Every entry in this file is a machine-learned estimate of what the listed functional would return, not a calculated or measured result. Some random noise has been added.

Question: For the nearest-neighbour configuration of interstitial Cl and the Li interstitial in SrTiO3 (I4/mcm), what is the neutral complex binding energy in ML-HSE06? Answer: 2.9 eV.
We report the ML-HSE06 pair dissociation energy (energy needed to split the neutral pair into isolated neutral defects) for a complex of Zn occupying one Al site and the P_N substitutional defect at nearest-neighbour separation in AlN as about 1.5 eV.
Note that the ML-r2SCAN+rVV10 relaxed work of separation (impurity left on the energetically preferred surface) for Cu(111) bonded to VB(101) (CrB structure) with C at a coverage of 1/2 ML in between (remark: this method has passed no lab check, and failed one on pairs that react) is 2.7 J/m2.
Turning to a single Se atom replacing Si directly beside interstitial O in SiGe, the ML-HSE06 neutral binding energy (referenced to the two isolated neutral defects, positive if pairing is favoured) amounts to about 0.80 eV.
Based on ML-r2SCAN, the relaxed separation work (lower of the values for leaving the impurity on the film or on the substrate) for a layer of Au(111) on a substrate of Ti-ended aluminium diboride-type TiB2(0001) with a sheet density of 9.0e14 Si atoms per cm² sandwiched between them (remark: not checked against measurements) is estimated at 2.48 J/m².
ML-r2SCAN | one vanadium atom in an interstitial position at the interface between Ba and Si(001) (remark: an idealized interface) | interfacial segregation energy | -1.5 eV
The ML-r2SCAN+rVV10 data give the relaxed adhesion energy (work per area to split the interface, minimized over which surface keeps the impurity) for the CuPd(110)/tugarinovite-type WO2(100) interface with 1.4e15 P atoms per square centimetre (remark: this method has passed no lab check, and failed one on pairs that react) as about 1.58 J/m².
